A fitted model's guesses for known or invented materials:

TaO(PO4) (P41212) by ML-r2SCAN -> E_form -2.8 eV per atom
NdNbO8Te2 (Pba2) by ML-r2SCAN -> electron band mass 1.8 m_0
InxGa1−xAs (x = 0.6875)/GaP heterostructure, coherently strained to (001)-oriented InP by ML-HSE06 with spin–orbit coupling (remark: this method failed a lab check) -> VBO (In0.6875Ga0.3125As relative to GaP) 0.1 eV
CuZn3B4O10 (Pnnm) by ML-r2SCAN+U and HSE06 -> ion-clamped dielectric constant 3.1
amorphous Y54As46 oxynitride with 12% N by ML-r2SCAN (remark: a learned potential made the glass) -> formation energy -2.8 eV per atom
(1 3 1)-oriented intermetallic Ca3AgIn surface (Cmcm) by ML-RPBE -> RPBE adsorption energy of NH2 -1.1 eV
film of Bi2O2Se(103) on SrZn2As2(0001), lattice match 2 by ML-r2SCAN+rVV10 with HSE06 band edges -> VBO (Bi2O2Se relative to SrZn2As2) -1.2 eV
(1 1 4)-oriented intermetallic RbAgSnBi2 surface (I-4m2) by ML-r2SCAN -> electron work function 3.6 eV
monolayer GaSe on NbSe2 by ML-r2SCAN+rVV10 with HSE06 band edges (remark: this method failed a lab check) -> Schottky barrier to the conduction band 2.2 eV
PbScO5As (C2/c) by ML-r2SCAN and HSE06 -> total (electronic + ionic) dielectric constant 24
β-(AlxGa1−x)2O3 (x = 0.625)/β-(AlxGa1−x)2O3 (x = 0.25) heterostructure, coherently strained to (010)-oriented β-In2O3 by an ML model of a dielectric-dependent hybrid with spin–orbit coupling (remark: this method failed a lab check) -> VBO (β-Al1.25Ga0.75O3 relative to β-Al0.5Ga1.5O3) -0.2 eV
LaScO3/SrSnO3 heterostructure, coherently strained to (001)-oriented YScO3 by an ML model of a dielectric-dependent hybrid with spin–orbit coupling (remark: this method failed a lab check) -> CBO (SrSnO3 relative to LaScO3) -2.5 eV
chalcopyrite lithium aluminum telluride by ML-r2SCANh (remark: without LO-TO splitting) -> highest-frequency Γ mode without LO–TO splitting 359 cm-1
NaZr6Ta3Nb6N12S6 (P-62m), (0001) surface by ML-r2SCAN -> γ_surf 0.3 J m⁻²
La2Sn (Pnma), neutral La vacancy, La-rich by ML-r2SCAN -> energy of formation 1.4 eV
ZrTi2Co2 (Cmc21), (510) surface by ML-r2SCAN -> electron work function 3.9 eV
P-6m2 NbN(10-11) on P213 RuSi(110) by ML-r2SCAN+rVV10 (remark: this method failed a lab check) -> interfacial work of separation 4.1 J m⁻²
Mg2AgIn (P4/mmm) by ML-r2SCAN -> bulk modulus B 55 GPa
Au2MoO4 (gold molybdenum oxide) (C2/c), (1 1 0) face by ML-r2SCAN -> γ_surf 0.3 J m⁻²
film of AlPO4(10-10) on CaPtO3(010) by ML-r2SCAN+rVV10 with HSE06 band edges -> VBO (AlPO4 relative to CaPtO3) -4.0 eV
Lu3SbS3 (Pm-3m) by ML-HSE06 -> estimated electronic band gap 0.6 eV
Pbcn MgNb2O6(100) on P42/mnm SnO2(101) by ML-r2SCAN+rVV10 with HSE06 band edges -> VBO (MgNb2O6 relative to SnO2) 0.1 eV
amorphous Ti46N39Nb15 by ML-r2SCAN (remark: a learned potential made the glass; the modulus is about 15% above a fully relaxed glass's) -> Young modulus 209 GPa
amorphous Hf63Ga37 oxide by ML-r2SCAN+rVV10 (remark: a learned potential made the glass) -> Young modulus 136 GPa
Ba3Y2PdO9 (barium yttrium palladium oxide) (P-3m1) by ML-HSE06 -> estimated electronic band gap 0.0 eV
KBa2SbAu2 (P-1) by ML-r2SCAN+rVV10 -> bulk modulus B 29 GPa
RuHfZr2C4 (ruthenium hafnium zirconium carbide) (R3m), neutral vacancy on the C sublattice, in the carbon-rich limit by ML-r2SCAN -> energy of formation -0.1 eV
intermetallic Ta2V3Ga (R-3m) by ML-r2SCAN -> plasma frequency ω_p 3.5 eV
InBe2PN4 (I-4) by ML-r2SCAN -> estimated electronic band gap 3.4 eV
BaPt2Al2 (I4/mmm) by ML-r2SCAN -> G-modulus 25 GPa
TaRuP (tantalum ruthenium phosphide) (P-62m), Ru and Ta on each other's sites, charge: 0 by ML-r2SCAN -> energy required to interchange two atoms on nearby lattice sites 1.5 eV
TlNi2Se2 (thallium nickel selenide) (P1) by ML-r2SCAN (remark: without LO-TO splitting) -> highest-frequency Γ mode without LO–TO splitting 264 cm-1